Surrogate-model predictions

Calculations on C on O's site next to interstitial Co in HfZrO4 [Pc] (an ordered alloy) with estimated HSE06 yield a binding energy (positive if they attract) (C_O(-2) + Co_i(0) → C_O–Co_i(-2)) of 0.54 eV.
With surrogate r2SCAN, we obtain for V_Co-mediated Ca_Co diffusion in hcp Co [P6₃/mmc] a migration barrier of 1.28 eV.
Calculations on V_Zn-mediated Hf_Zn diffusion in zinc-blende ZnS [F4̄3m] (neutral) with surrogate r2SCAN yield a migration barrier of 1.62 eV.
Calculations on a Sc–N defect pair (ScMo–NS) in molybdenite (MoS₂) [P6₃/mmc] with ML-estimated HSE06 yield a binding energy (positive if they attract) (between neutral defects) of 0.59 eV.
Calculations on a Cu–Re defect pair (Cuᵢ–Re_Si) in diamond cubic Si [Fd3̄m] with ML-estimated HSE06 (remark: shallow levels aren't counted) yield a transition level below conduction band (+2/+1) of 0.61 eV.
With ML-predicted HSE06, we obtain for La on Sc's site next to W on Sc's site in cubic Sc2O3 [Ia-3] (remark: shallow levels aren't counted) a transition level above valence band (0/-1) of 5.09 eV.
With ML-HSE06, we obtain for a Zn–Al defect pair (ZnGe–AlGe) in diamond-cubic Ge [Fd3̄m] a binding energy (positive if they attract) (Fermi level at the valence band's top) of -0.13 eV.
Calculations on a F–vacancy defect pair (Fᵢ–V_W) in 2H-WSe₂ with surrogate HSE06 yield a binding energy (positive if they attract) (Fermi level at the conduction band's bottom) of -0.13 eV.
With ML-HSE06, we obtain for Te on F's site next to interstitial N in CaF2 [Fm-3m] a binding energy (positive if they attract) (Fermi level at mid-gap) of 1.2 eV.
Calculations on interstitial Ti (Tiᵢ) diffusion in ordered zinc-blende InGaAs₂ [P4̄m2] (+3 charge state) with estimated r2SCAN yield a migration barrier of 1.24 eV.
Calculations on a Cr–Ag defect pair (Crᵢ–Ag_Si) in alpha-quartz SiO₂ [P3₂21] with ML-HSE06 (remark: shallow levels aren't counted) yield a transition level above valence band (+1/0) of 2.61 eV.
Calculations on a W–Mg defect pair (WHf–MgHf) in HfO₂ [Pca2₁] with surrogate HSE06 yield a binding energy (positive if they attract) (Mg_Hf(+1) + W_Hf(+2) → Mg_Hf–W_Hf(+3)) of 0.18 eV.
With ML-predicted HSE06, we obtain for Al on Zr's site next to Zr on O's site in monoclinic ZrO2 [P21/c] a binding energy (positive if they attract) (Al_Zr(-1) + Zr_O(-1) → Al_Zr–Zr_O(-2)) of 1.28 eV.
With ML-estimated HSE06, we obtain for a Mn–Se defect pair (Mnᵢ–Se_N) in sinoite (Si₂N₂O) a binding energy (positive if they attract) (Se_N(-1) + Mn_i(0) → Se_N–Mn_i(-1)) of 0.5 eV.
With ML-HSE06, we obtain for a La–Be defect pair (LaMg–BeMg) in rock-salt MgO a binding energy (positive if they attract) (Be_Mg(+1) + La_Mg(+1) → Be_Mg–La_Mg(+2)) of 0.07 eV.
With surrogate r2SCAN, we obtain for interstitial As (Asᵢ) diffusion in rhombohedral LiTaO₃ [R3c] (+5 charge state) a migration barrier of 3.06 eV.
With ML-estimated HSE06, we obtain for Zr on Y's site next to interstitial K in cubic Y2O3 [Ia-3] a binding energy (positive if they attract) (Zr_Y(+1) + K_i(+1) → Zr_Y–K_i(+2)) of -0.07 eV.
Calculations on a Na–vacancy defect pair (Naᵢ–V_C) in C [Fd3̄m] with surrogate HSE06 (remark: shallow levels aren't counted) yield a transition level above valence band (+1/0) of 0.82 eV.
With ML-HSE06, we obtain for a Zr–P defect pair (ZrGa–PO) in beta-Ga₂O₃ a binding energy (positive if they attract) (P_O(+3) + Zr_Ga(+1) → P_O–Zr_Ga(+4)) of -1.33 eV.
With estimated HSE06, we obtain for Lu on C's site next to Mg on Si's site in 4H-SiC [P63mc] a binding energy (positive if they attract) (Lu_C(+1) + Mg_Si(-2) → Lu_C–Mg_Si(-1)) of 2.22 eV.
Calculations on B on Si's site next to Zn on Si's site in zinc-blende SiGe [F-43m] (an ordered alloy) with surrogate HSE06 yield a binding energy (positive if they attract) (B_Si(-1) + Zn_Si(0) + h⁺ → B_Si–Zn_Si(0)) of 0.17 eV.
Calculations on a Sb–N defect pair (SbZn–NO) in InGaZnO₄ [P2/m] (an ordered alloy) with ML-HSE06 yield a binding energy (positive if they attract) (N_O(-1) + Sb_Zn(+1) → N_O–Sb_Zn(0)) of 0.9 eV.
Calculations on V_Si-mediated Sb_Si diffusion in C54 TiSi₂ [Fddd] with ML-predicted r2SCAN yield a migration barrier of 1.17 eV.
Calculations on interstitial vanadium diffusion in rutile GeO₂ [P4₂/mnm] (+1 charge state) with ML-estimated r2SCAN yield a migration barrier of 1.06 eV.
With ML-predicted HSE06, we obtain for a H–Be defect pair (Hᵢ–Beᵢ) in cubic GaP (remark: shallow levels aren't counted) a transition level above valence band (+3/+1) of 0 eV.
Calculations on a N–As defect pair (Nᵢ–As_Ga) in wurtzite GaN [P6₃mc] with ML-estimated HSE06 yield a binding energy (positive if they attract) (As_Ga(+1) + N_i(0) → As_Ga–N_i(+1)) of 2.19 eV.
With ML-predicted HSE06, we obtain for Be on Sn's site next to Sb on Sn's site in rutile SnO2 [P42/mnm] a binding energy (positive if they attract) (Be_Sn(0) + Sb_Sn(+1) → Be_Sn–Sb_Sn(+1)) of 0.32 eV.
With ML-estimated HSE06, we obtain for a N–Mg defect pair (Nᵢ–Mg_Al) in wurtzite AlN (remark: shallow levels aren't counted) a transition level above valence band (+1/0) of 1.11 eV.
With estimated HSE06, we obtain for interstitial W (Wᵢ) diffusion in zinc-blende CdTe [F4̄3m] (+6 charge state) a migration barrier of 1.87 eV.
Calculations on F on As's site next to Hf on Ga's site in zinc-blende GaAs [F-43m] with ML-predicted HSE06 (remark: shallow levels aren't counted) yield a transition level above valence band (+3/+1) of 0.25 eV.
Calculations on a Li–Cr defect pair (Liᵢ–Crᵢ) in bromellite (BeO) with ML-predicted HSE06 (remark: shallow levels aren't counted) yield a transition level above valence band (+1/0) of 7.17 eV.
With ML-estimated HSE06, we obtain for a Li–Fe defect pair (LiLa–FeLa) in hexagonal La₂O₃ a binding energy (positive if they attract) (Fermi level at the conduction band's bottom) of -0.4 eV.